Surrogate-model predictions

[ML-estimated DFT-HSE06] m-zirconium(IV) oxide, Fe–Cd complex (Fe_Zr–Cd_Zr) (remark: shallow levels aren't counted): (4−/3−) charge transition level above the VBM = 3.76 eV
[ML-predicted DFT-HSE06] zircon-type hafnium(IV) silicate, Sn–N complex (Sn_Hf–N_O) (remark: shallow levels aren't counted): (0/+) charge transition level above the VBM = 1.44 eV
[surrogate DFT-HSE06] 4H-SiC (P63mc), Be on Si's site next to Te on Si's site: binding energy of the complex (Fermi energy at the valence band edge, isolated defects minus complex) = 0.82 eV
[ML-DFT-HSE06] hafnium(IV) oxide (HfO2) (#29), Be–Mg complex (Be_i–Mg_Hf): binding energy of the complex (neutral defects, isolated defects minus complex) = 8 eV
[surrogate DFT-HSE06] zinc-blende SiGe (F-43m), Cr on Si's site next to O on Si's site, an ordered alloy: binding energy of the complex (Fermi energy at mid-gap, isolated defects minus complex) = 0.48 eV
[surrogate DFT-HSE06] beta-Si3N4 (P63/m), Be on Si's site next to Li on Si's site (remark: shallow levels aren't counted): (5−/4−) charge transition level above the VBM = 3.7 eV
[estimated DFT-HSE06] fluorite-type calcium difluoride, interstitial Mo diffusion, q=+2: migration barrier = 1.82 eV
[estimated DFT-HSE06] cubic boron nitride, S–Ga complex (S_N–Ga_B): binding energy of the complex (Ga_B[−] + S_N[+] -> (Ga_B–S_N)[0], isolated defects minus complex) = 0.99 eV
[surrogate DFT-HSE06] alpha-quartz silicon(IV) oxide, Li–Be complex (Li_i–Be_i): binding energy of the complex (Be_i[0] + Li_i[+] -> (Be_i–Li_i)[+], isolated defects minus complex) = 0.66 eV
[ML-predicted DFT-r2SCAN] corundum aluminum(III) oxide, interstitial Nb diffusion, q=+5: migration barrier = 4.76 eV
[surrogate DFT-HSE06] magnesium monoxide (MgO) (#225), Zr–B complex (Zr_Mg–B_Mg) (remark: shallow levels aren't counted): (2−/−) charge transition level below the CBM = 0.09 eV
[estimated DFT-HSE06] monoclinic gallium sesquioxide, Zn–K complex (Zn_Ga–K_Ga): binding energy of the complex (K_Ga[+] + Zn_Ga[0] -> (K_Ga–Zn_Ga)[+], isolated defects minus complex) = 0.87 eV